Values estimated by a neural network

[ML-r2SCAN with HSE06's shift] non-crystalline zirconium boron oxynitride (B/(Zr+B) = 0.4, N/(N+O) = 0.43) (remark: a learned potential made the glass; this method failed a lab check): predicted optical band gap (Tauc) = 3.46 eV
[ML-r²SCAN] orthorhombic scandium gallium arsenide (ScGa4As5) (space group Cmc2_1), (010) surface plane: surface energy γ = 0.57 J/m2
[ML-r2SCAN+rVV10] monoclinic Ge2TeSe6 (space group Pm) (remark: without LO-TO splitting): top zone-centre optical mode = 292 1/cm
[ML-r2SCAN+rVV10 with HSE06 band edges] ThS2(100) covered by monoclinic MoTe2(001) (remark: this method failed a lab check): Φ_Bn = -0.01 eV